Properties predicted by machine learning for real and hypothetical materials (not calculations)

Calculations on Ni2Si(100) deposited on Bi2Se3(0001) with ML-r²SCAN+rVV10 with HSE06 band edges (remark: this method failed a lab check) yield an n-type Schottky barrier height of -0.72 eV. With ML-HSE06, we obtain for Ba5HgI4 (I4/m) a predicted bandgap energy of 0.00 eV. Calculations on NaZn3AuO5 (Cm, No. 8) (temperature: 300) with ML-r²SCAN yield an average lattice thermal conductivity κ_L at room temperature without isotope scattering (Boltzmann transport equation, r2SCAN) of 13.0 W/mK. With an ML model of a learned potential, we obtain for a-Si29.4Y6.4O55.9N8.3 a mass density (ρ) of 2.87 g cm⁻³. With ML-r²SCAN+rVV10, we obtain for TiN(001) on CaZrO3(001) (orthorhombic perovskite structure) (remark: this method failed a lab check) a separation work of 1.39 J m⁻². With ML-r²SCAN, we obtain for the Si(111)/RhPb2 interface an interfacial energy σ of -0.01 J m⁻². Calculations on CaZn2O3 (Cc, No. 9) with ML-r²SCAN yield a predicted bandgap energy of 2.02 eV. Calculations on an isolated Al solute atom in Au (Fm-3m, No. 225) with ML-r²SCAN yield an enthalpy of dissolution of the solute from its elemental form of -0.82 eV. Calculations on the (010) surface of C13H15FO2 (P-1) (from the bulk band edges) with ML-r²SCAN+rVV10 yield an E_vac − E_VBM of 5.38 eV. With ML-r²SCAN, we obtain for the CuNi2CrO6(03-1) surface (P-1, No. 2) an E_vac − E_VBM of 6.04 eV. Calculations on C9H3N3 (P21) with ML-r²SCAN+rVV10 yield an effective mass of electrons of 3.4 m₀. Calculations on CsYSnI6 (P312) with ML-r²SCAN+rVV10 yield an effective mass of electrons of 2.52 m₀. Calculations on Sn_i diffusion in SrHfSnS5 (P21/c, No. 14) (ion charge: 1, path: the easiest) with ML-HSE06 on a learned potential's paths yield a migration energy barrier of 0.69 eV. With ML-r²SCAN, we obtain for Ho15Sc3Tl9MoRu4 (R3, No. 146) a bulk modulus B_0 of 72 GPa. Calculations on CuMg2(VO4)2 (P4222, No. 93) with ML-r²SCAN (remark: without LO-TO splitting) yield an ω_max(Γ) of 914 cm-1. Calculations on Cd22Al3Si24P47 (P2, No. 3) with ML-LAK yield a predicted bandgap energy of 0.18 eV.